Estimates for ideal, clean interfaces

Ag(111) on NaTaO3(010) (orthorhombic perovskite structure) by ML-predicted r²SCAN+rVV10 (remark: this method failed a lab check: a work of adhesion's change between two substrates) → interfacial cleavage energy 0.52 J m-2
TaO2(101) (P42/mnm)/SiO2(101) (P41212) by ML-predicted r²SCAN+rVV10 (remark: this method failed a lab check: work of separation) → work of separation (WoS) 2.75 J m-2
MgB2(10-11) (P6/mmm)/TiSi2(021) (Cmcm) by ML-predicted r²SCAN+rVV10 → work of separation (WoS) 2.32 J m-2
I4/mmm WSi2(001) on P42/nmc HfO2(101) by ML-predicted r²SCAN+rVV10 (remark: this method failed a lab check: work of separation) → work of separation (WoS) 1.82 J m-2
Ir(111) on Si3N4(10−10) (β-silicon nitride type) by ML-predicted r²SCAN+rVV10 (remark: this method failed its lab check) → interfacial cleavage energy 2.42 J m-2
Zr2Se(010) (Pnnm)/NiSi(001) (Pnma) by ML-predicted r²SCAN+rVV10 → work of separation (WoS) 3.05 J m-2
Ti(0001) (P63/mmc)/Pd3Te2(021) (Cmcm) by ML-predicted r²SCAN+rVV10 → work of separation (WoS) 3.69 J m-2
NiCl2(0001) (R-3m)/Nd2O3(0001) (P-3m1) by ML-predicted r²SCAN+rVV10 → work of separation (WoS) 0.29 J m-2